Estimated by a model fitted to DFT

Task: estimate the ML-estimated r2SCAN+rVV10 result for hexagonal SrPd5(10-10) covered by trigonal ZrTe2(0001).
Answer: work of separation (WoS) 1.42 J/m^2

Task: estimate the ML-estimated r2SCAN+rVV10 result for orthorhombic BiNbO4(010) covered by monoclinic YTaO4(001).
Answer: work of separation (WoS) 0.45 J/m^2

Task: estimate the ML-estimated r2SCAN+rVV10 result for CsCl-type TbMg(100) covered by cubic HoTe(100).
Answer: work of separation (WoS) 1.59 J/m^2

Q: What does ML-estimated r2SCAN+rVV10 give for rhombohedral Pt2Te3(0001) covered by hexagonal Sm(0001)?
A: The work of separation (WoS) is 1.96 J/m^2.

Q: What does ML-estimated r2SCAN+rVV10 give for hexagonal Ru7B3(10-10) covered by bct In(001)?
A: The work of separation (WoS) is 2.83 J/m^2.

Q: What does ML-estimated r2SCAN+rVV10 give for Pnma Ru4Si3(010) on R-3c AlF3(10-11) (remark: this method failed a lab check: work of separation)?
A: The work of separation (WoS) is 0.62 J/m^2.

Q: What does ML-estimated r2SCAN+rVV10 give for cubic RbCl(100) covered by M-GdNbO4(110)?
A: The work of separation (WoS) is 0.67 J/m^2.

Q: What does ML-estimated r2SCAN+rVV10 give for hexagonal MoSe2(0001) covered by CsCl-type VTc(110) (remark: this method failed a lab check: work of separation)?
A: The work of separation (WoS) is 1.46 J/m^2.

Q: What does ML-estimated r2SCAN+rVV10 give for orthorhombic Ag2SiO3(010) covered by cubic HfRu(110) (remark: this method failed a lab check: work of separation)?
A: The work of separation (WoS) is 3.36 J/m^2.

Q: What does ML-estimated r2SCAN+rVV10 give for cubic OsSi(100) covered by cubic RhSi(100) (remark: this method failed a lab check: work of separation)?
A: The work of separation (WoS) is 4.11 J/m^2.

Q: What does ML-estimated r2SCAN+rVV10 give for P6/mmm ThNi2(0001) on P21/c MoO2(010)?
A: The work of separation (WoS) is 2.63 J/m^2.

Task: estimate the ML-estimated r2SCAN+rVV10 result for tetragonal ZnSnP2(101) covered by monoclinic Ga2O3(100).
Answer: work of separation (WoS) 0.57 J/m^2